Properties predicted by machine learning for materials that may not exist.

aluminum metaborate (110) (Pnma), from the bulk band edges by ML-r²SCAN → ionization potential 8.65 eV
calcium hexafluoroplatinate (100) (Cmc2$_1$), from the bulk band edges by ML-r²SCAN → ionization potential 8.79 eV
Na$_2$InCr$_2$O$_8$·2H$_2$O (110) (P-1), from the bulk band edges by ML-r²SCAN → ionization potential 6.89 eV
MgHg$_3$S$_4$ (001) (I-42m), from the bulk band edges by ML-HSE06 → ionization potential 6.24 eV
BaAlF5 (P21), (101) surface, from the bulk band edges by ML-r²SCAN → ionization potential 9.06 eV
CoPd2HfO6 (P-1), (10-3) surface, from the bulk band edges by ML-r2SCAN+U → ionization potential 5.91 eV
beryllium peroxide (20-1) (C2/c), from the bulk band edges by ML-HSE06 → ionization potential 8.67 eV
Li$_5$Fe$_3$O$_8$ (010) (C2), from the bulk band edges by ML-HSE06 → ionization potential 5.94 eV
hafnia (010) (Pbca), from the bulk band edges by ML-HSE06 → ionization potential 8.78 eV
Na$_6$Sb$_2$O$_7$ (111) (P-1), from the bulk band edges by ML-r²SCAN → ionization potential 4.13 eV
AgMnVO4 (Pnma), (100) surface, from the bulk band edges by ML-r²SCAN → ionization potential 5.17 eV
NiPdF6 (R-3), (01-12) surface, from the bulk band edges by ML-HSE06 → ionization potential 10.51 eV
RuOCl$_4$ (110) (I4), from the bulk band edges by ML-r²SCAN → ionization potential 7.45 eV
TaSbO4 (Cmc21), (110) surface, from the bulk band edges by ML-HSE06 → ionization potential 7.14 eV
BaAl$_2$O(CO$_3$)$_2$ (201) (P1), from the bulk band edges by ML-HSE06 → ionization potential 7.61 eV
Ca$_8$Te$_6$PtO$_{22}$ (10-10) (P-6), from the bulk band edges by ML-HSE06 → ionization potential 6.12 eV
Ca$_3$Al$_2$F$_{12}$ (100) (Ia-3d), from the bulk band edges by ML-HSE06 → ionization potential 10.33 eV
Li2IrCl2F12 (P-31m), (11-22) surface, from the bulk band edges by ML-HSE06 → ionization potential 9.69 eV
SnSbAlS$_4$ (102) (P2$_1$), from the bulk band edges by ML-HSE06 → ionization potential 5.98 eV
cesium scandium molybdate (10-1) (P2/c), from the bulk band edges by ML-HSE06 → ionization potential 8.64 eV
K$_3$AsO$_4$ (010) (Pnma), from the bulk band edges by ML-HSE06 → ionization potential 5.25 eV
SrMnSbCl (P4/nmm), (101) surface, from the bulk band edges by ML-r²SCAN → ionization potential 4.04 eV
BiMnO(PO4) (P-1), (110) surface, from the bulk band edges by ML-r2SCAN+U → ionization potential 5.99 eV
copper scandium oxide (011) (Pna2$_1$), from the bulk band edges by ML-r²SCAN → ionization potential 4.40 eV